Values estimated by a neural network for real and hypothetical materials (not simulated directly)

When the Cr(Ti) defect in Sn₇Ti₃O₂₀ (Cmmm) is calculated with ML-DD-RSH-CAM (remark: further charges may be stable), the (0/−) thermodynamic transition level above the valence band edge is 1.7 eV. We ran ML-r2SCAN+rVV10 with HSE06 band edges on the Te(Al) defect in Al₂CdTe₄ (I4̄) (remark: further charges may be stable) and found that its (0/−) thermodynamic transition level above the valence band edge is 1.4 eV. When the Mg(Sb) defect in Sb₂S₃ (C2/m) is calculated with ML-r2SCAN+rVV10 with HSE06 band edges (remark: further charges may be stable), the (0/−) thermodynamic transition level above the valence band edge is 0.1 eV. When the V(Sb) defect in Al₄MgSb₄Se (R3m) is calculated with ML-r2SCAN+rVV10 with HSE06 band edges (remark: further charges may be stable), the (0/−) thermodynamic transition level above the valence band edge is 0.8 eV. When Sn on Rb's site in Cs3Rb3Sb2Te6Se2 (C222) is calculated with ML-DD-RSH-CAM (remark: further charges may be stable), the (0/−) thermodynamic transition level above the valence band edge is 1.6 eV. We ran ML-r2SCAN with HSE06 band edges on the S(F) defect in TiPb₂F₈ (C2/m) (remark: further charges may be stable) and found that its (0/−) thermodynamic transition level above the valence band edge is 2.4 eV. We ran ML-HSE06 on the N(O) defect in garnet-type Zn₃Ca₃Te₂O₁₂ (remark: further charges may be stable) and found that its (0/−) thermodynamic transition level above the valence band edge is 2.6 eV. When the Si(Al) defect in BaAlBO₃F₂ (P6̄2c) is calculated with ML-HSE06 (remark: further charges may be stable), the (0/−) thermodynamic transition level above the valence band edge is 7.0 eV. When the V(O) defect in NbScO₄ (I4₁/a) is calculated with ML-r2SCAN with HSE06 band edges (remark: further charges may be stable), the (0/−) thermodynamic transition level above the valence band edge is 4.4 eV. When Te on As's site in MgAs2 (I4122) is calculated with ML-r2SCAN with HSE06 band edges (remark: further charges may be stable), the (0/−) thermodynamic transition level above the valence band edge is 1.5 eV. When Ba vacancy in Ba3LiZr2AlSe4S5 (P-1) is calculated with ML-HSE06 (remark: further charges may be stable), the (0/−) thermodynamic transition level above the valence band edge is 0.5 eV. We ran ML-DD-RSH-CAM on N on S's site in BaCu6Ge2S8 (Pbcm) (remark: further charges may be stable) and found that its (0/−) thermodynamic transition level above the valence band edge is 0.8 eV. We ran ML-r2SCAN with HSE06 band edges on the Zr(Sr) defect in SrSi₇P₁₀ (P1) (remark: further charges may be stable) and found that its (0/−) thermodynamic transition level above the valence band edge is 1.4 eV. We ran ML-r2SCAN+rVV10 with HSE06 band edges on the K(Ba) defect in Al₃Ba₃As₅ (R3̄c) (remark: further charges may be stable) and found that its (0/−) thermodynamic transition level above the valence band edge is 0.1 eV. We ran ML-HSE06 on the N(O) defect in BPO₄ (I4̄) (remark: further charges may be stable) and found that its (0/−) thermodynamic transition level above the valence band edge is 3.9 eV.